Estimated by a model fitted to DFT

interface between Pd (111) and ZnTiO3 (0001)
functional: surrogate r2SCAN+rVV10
remark: this method failed a lab check: a work of adhesion's change between two substrates
reversible work per unit area to separate the interface into two free surfaces: 1.26 J/m^2

film of Mo3Ga (111) [Pm-3n] on Li2Te (111) [Fm-3m]
functional: surrogate r2SCAN+rVV10
remark: this method failed a lab check: work of separation
work per unit area to separate the interface into two free surfaces: 1.38 J/m^2

P-3m1 MgBr2(0001) on P2/c LuTaO4(010)
functional: surrogate r2SCAN+rVV10
work per unit area to separate the interface into two free surfaces: 0.25 J/m^2

R-3m KDyS2(10-14) on P63/mmc MoSe2(0001)
functional: surrogate r2SCAN+rVV10
work per unit area to separate the interface into two free surfaces: 0.34 J/m^2

interface between Mo (110) and Sc-terminated ScB2 (11−21)
functional: surrogate r2SCAN+rVV10
remark: this method has passed no lab check, and failed one on pairs that react
reversible work per unit area to separate the interface into two free surfaces: 2.81 J/m^2

interface between Ir (111) and MoO3 (100)
functional: surrogate r2SCAN+rVV10
remark: this method failed a lab check: a work of adhesion's change between two substrates
reversible work per unit area to separate the interface into two free surfaces: 1 J/m^2

film of ZrRu (111) [Pm-3m] on CuTe (001) [Pmmn]
functional: surrogate r2SCAN+rVV10
work per unit area to separate the interface into two free surfaces: 2.27 J/m^2

film of Ti3AlC2 (0001) [P63/mmc] on ScSi (010) [Cmcm]
functional: surrogate r2SCAN+rVV10
work per unit area to separate the interface into two free surfaces: 2.73 J/m^2

interface between Os (0001) and MgTiO3 (0001)
functional: surrogate r2SCAN+rVV10
remark: this method failed a lab check: a work of adhesion's change between two substrates
reversible work per unit area to separate the interface into two free surfaces: 0.91 J/m^2

film of YAg (110) [Pm-3m] on CdBr2 (0001) [P63mc] [4H polytype]
functional: surrogate r2SCAN+rVV10
remark: this method failed a lab check: work of separation
work per unit area to separate the interface into two free surfaces: 0.99 J/m^2

In(101) on ZnAl2O4(001) (spinel structure)
functional: surrogate r2SCAN+rVV10
remark: this method failed a lab check: a work of adhesion's change between two substrates
reversible work per unit area to separate the interface into two free surfaces: 0.49 J/m^2

film of BaAgSb (10-12) [P63/mmc] on YCuS2 (100) [Pnma]
functional: surrogate r2SCAN+rVV10
work per unit area to separate the interface into two free surfaces: 0.62 J/m^2

Fm-3m PmPo(100) on P63mc Ru7B3(10-10)
functional: surrogate r2SCAN+rVV10
work per unit area to separate the interface into two free surfaces: 2.82 J/m^2

film of LaCuOS (001) [P4/nmm] on BaO2 (001) [I4/mmm]
functional: surrogate r2SCAN+rVV10
work per unit area to separate the interface into two free surfaces: 1.08 J/m^2

film of PtSb (10-10) [P63/mmc] on HfB2 (11-20) [P6/mmm]
functional: surrogate r2SCAN+rVV10
work per unit area to separate the interface into two free surfaces: 2.35 J/m^2

P63/mmc BN(0001) on F-43m ZnTe(111)B
functional: surrogate r2SCAN+rVV10
work per unit area to separate the interface into two free surfaces: 0.25 J/m^2

film of Ru2B3 (10-12) [P63/mmc] on SnO2 (100) [P42/mnm]
functional: surrogate r2SCAN+rVV10
remark: this method failed a lab check: work of separation
work per unit area to separate the interface into two free surfaces: 2.26 J/m^2

Pm-3n Nb3Ge(100) on Fd-3m LaNi2(100)
functional: surrogate r2SCAN+rVV10
work per unit area to separate the interface into two free surfaces: 3.87 J/m^2

film of Ta2C (0001) [P-3m1] on Al (111) [Fm-3m]
functional: surrogate r2SCAN+rVV10
work per unit area to separate the interface into two free surfaces: 4.05 J/m^2

film of CoPt (101) [P4/mmm] on Hf5Si3 (0001) [P63/mcm]
functional: surrogate r2SCAN+rVV10
work per unit area to separate the interface into two free surfaces: 3.94 J/m^2

film of TiSi2 (010) [Cmcm] on TbHg (111) [Pm-3m]
functional: surrogate r2SCAN+rVV10
work per unit area to separate the interface into two free surfaces: 2.78 J/m^2

film of SrZrO3 (100) [Pm-3m] on SrCl2 (111) [Fm-3m]
functional: surrogate r2SCAN+rVV10
work per unit area to separate the interface into two free surfaces: 0.58 J/m^2

film of Na2PtO2 (001) [Immm] on BaNiF6 (11-20) [R-3m]
functional: surrogate r2SCAN+rVV10
work per unit area to separate the interface into two free surfaces: 1.69 J/m^2

film of CuAu (110) [P4/mmm] on Cd (0001) [P63/mmc]
functional: surrogate r2SCAN+rVV10
work per unit area to separate the interface into two free surfaces: 2.03 J/m^2